ML estimates.

ML-r²SCAN+rVV10 run on K4VP2S9 (space group Pna21), (100) surface finished: ionisation energy = 4.60 eV
ML-r2SCAN run on orthorhombic Ti3BaO7 (space group Pnma, no. 62), (100) facet finished: ionisation energy = 5.36 eV
ML-r2SCAN run on orthorhombic VFeO4 (space group Pmc21, no. 26), (100) facet finished: ionisation energy = 7.78 eV
ML-r2SCAN run on triclinic Nb2AlNa7O10 (space group P-1, no. 2), (01-1) facet finished: ionisation energy = 4.33 eV
ML-r2SCAN run on orthorhombic CTaN3 (space group Cmcm, no. 63), (130) facet finished: ionisation energy = 5.50 eV
ML-r2SCAN run on monoclinic ZnCa3Ge2O8 (space group P21/c, no. 14), (001) facet finished: ionisation energy = 5.85 eV
ML-r²SCAN+rVV10 run on orthorhombic Al3Be3Ba9As5P6 (space group Pmm2, no. 25), (111) facet finished: ionisation energy = 3.30 eV
ML-r²SCAN+U run on tetragonal Ni3Cs4F10 (space group I4/mmm, no. 139), (101) facet finished: ionisation energy = 5.59 eV